ordered K₀.₂₅Li₁.₇₅Si₂O₅ (space group Pbam) was studied in ML-r2SCAN, where its shear modulus G equals 36.1 GPa.